Surrogate-model predictions for known or invented materials (not simulated directly).

potassium yttrium pyrophosphate (KYP2O7) (P21/c, no. 14), (001) face, from the bulk band edges
functional: ML-r²SCAN
E_vac − E_VBM: 7.50 eV

cesium niobate (CsNbO3) (P4/mbm, no. 127), (221) face
functional: ML-r²SCAN
surface energy per unit area: 0.42 J m-2

CuH12AuC12IN2 (P-1, no. 2)
functional: ML-r2SCAN+rVV10
formation enthalpy: 0.01 eV per atom

FrCuMgSe2 (Cmme, no. 67)
functional: ML-r2SCAN+rVV10
hole effective mass: 1.24 m_0

Y4RhIn3 (P4/mmm, no. 123)
functional: ML-r²SCAN
plasma frequency: 3.66 eV

KOsOCl4 (C2/m)
functional: ML-r2SCAN+rVV10
formation enthalpy: -1.27 eV per atom

AlInP2(112) [zincblende (110)] covered by RbLaS2(10-11), fit 4
functional: ML-r2SCAN+rVV10 with HSE06 band edges
valence band offset (RbLaS2 relative to AlInP2): -0.92 eV

Ca2TmSbO6 (P21/c, no. 14)
functional: ML-HSE
remark: 4f levels left out
predicted band gap: 5.83 eV

GdSbO3 (R3m, no. 160)
functional: ML-r²SCAN
high-frequency relative permittivity: 3.85

Mg4Mn3Bi4 (Immm, no. 71)
functional: ML-r2SCAN+rVV10
formation enthalpy: -0.06 eV per atom

Nd3Au3Sb4 (I-43d, no. 220), V_Sb defect
functional: ML-r2SCAN+rVV10 with HSE06 band edges
remark: further charges may be stable; 4f levels left out
transition level ε(0/+1) measured from the VBM: 0.66 eV

K3Y3US8 (R-3m, no. 166), T/K = 300
functional: ML-r2SCAN+rVV10
lattice thermal conductivity κl in the absence of isotopic disorder: 2.84 W m⁻¹ K⁻¹